# ML estimates

ML-r2SCAN gives ordered Sr0.5Ca0.5YPO5 [P-1, #2] a static ε$_{r}$ of 12.0. ML-r2SCAN predicts that orthorhombic Sc$_{3}$O$_{4}$Cl [Cmcm] has a static ε$_{r}$ of 13.4. ML-r2SCAN and HSE06 predicts that rhombohedral Ba$_{2}$PuHfO$_{6}$ [R-3] has a static ε$_{r}$ of 29.4. ML-r2SCAN+rVV10, with PBEsol+U's ε∞ gives rhombohedral MgCdS$_{2}$ [R-3m] a static ε$_{r}$ of 20.6. ML-r2SCAN predicts that tetragonal KAgC$_{2}$ [P4/mmm] has a static ε$_{r}$ of 6.26. ML-r2SCAN gives PbC2O4 [C2/c] a static ε$_{r}$ of 13.7. ML-r2SCAN gives Ag2BeGeO4 [Pc] a static ε$_{r}$ of 10.0. ML-r2SCAN+U and HSE06 predicts that tetragonal K$_{2}$VO(P$_{2}$O$_{7}$) [P4bm] has a static ε$_{r}$ of 6.49. ML-r2SCAN predicts that Zr8TcSO17 [P-1] has a static ε$_{r}$ of 20.9. ML-PBE0 gives Ra7SrCaSi12O15(CN2)6N8 [P1] a static ε$_{r}$ of 8.5. ML-r2SCAN+U+rVV10 and PBEsol+U predicts that monoclinic W$_{6}$NiCl$_{17}$ [C2] has a static ε$_{r}$ of 6.22. ML-r2SCAN gives Ba3MgO4 [Cmcm] a static ε$_{r}$ of 25.0.